| crystal | space group | functional | enthalpy of formation [eV per atom] |
|---|---|---|---|
| Sc2ZnAgPt12 | P-4 | ML-r2SCAN | -0.6 |
| Ba2Y6Te6AuSe | R-3 | ML-r2SCAN+rVV10 | -1.7 |